# ML estimates for materials that may not exist (not first-principles results)

When monoclinic Na₂CeYTe₄ (space group P2/m) is calculated with ML-r2SCAN+rVV10, the bulk modulus B0 is 33.2 GPa. When KBa3Cu20Ge8 (space group Imm2) is calculated with ML-r²SCAN, the estimated VBM–CBM gap is 0.00 eV. When the point defect H_Se in cubic ruthenium diselenide (space group Pa3̄) is calculated with ML-HSE (remark: further charges may be stable), the donor level (+/0) above Ev is 0.91 eV. We ran ML-r2SCAN with hybrid band edges on the amorphous Si₀.₆Zr₀.₄O₁.₇₁N₀.₁₉/GaN interface (remark: a learned potential made the glass; this method failed a lab check) and found that its conduction band discontinuity (Si₀.₆Zr₀.₄O₁.₇₁N₀.₁₉ relative to GaN) is 2.56 eV. When S migration by the vacancy mechanism in InSbSeS2 (space group R-3m) (charge: -2, path: the easiest) is calculated with ML-r2SCAN+rVV10 on a learned potential's paths, the migration barrier Em is 0.85 eV. When the point defect Mg_In in tetragonal CuInSiS₄ (space group I4̄) is calculated with ML-r2SCAN with HSE06 band edges (remark: further charges may be stable), the acceptor level (0/−) above Ev is 0.51 eV. We ran ML-r2SCAN+rVV10 with HSE06 band edges on HoRh (100) on top of ZnGa₂Se₄ (100) (remark: this method failed a lab check; 4f levels left out) and found that its barrier height ΦBn is 1.03 eV. When K3LiSi4 (space group Pnma) is calculated with ML-r²SCAN, the mh is 1.64 mₑ.